## KTi4Tl2HgO10 (P-1, no. 2)
ML-r2SCAN+rVV10 results
estimated direct band gap: 1.96 eV